{"compound": "CaZrAs₂", "space_group": "R3̄m", "method": "ML-r²SCAN+rVV10", "T_vis of a 10 nm film [%]": 44}
{"compound": "YZn₅Co₅SnGe", "space_group": "Fmmm", "method": "ML-r²SCAN", "T_vis of a 10 nm film [%]": 22}
{"compound": "Ni₅ZnS", "space_group": "P4/mmm", "method": "ML-r²SCAN", "T_vis of a 10 nm film [%]": 23}
{"compound": "Ni₂PdZn₈", "space_group": "C2/m", "method": "ML-r²SCAN", "T_vis of a 10 nm film [%]": 26}
{"compound": "Sr5Ru2Pt2", "space_group": "Cmce", "method": "ML-r²SCAN", "T_vis of a 10 nm film [%]": 32}
{"compound": "Sc₆NiAl₅", "space_group": "P1", "method": "ML-r²SCAN", "T_vis of a 10 nm film [%]": 23}
{"compound": "Ta₃Zr₄TiN₈", "space_group": "R3̄m", "method": "ML-r²SCAN", "T_vis of a 10 nm film [%]": 51}
{"compound": "Sr₃PdPt₈", "space_group": "R3̄m", "method": "ML-r²SCAN", "T_vis of a 10 nm film [%]": 23}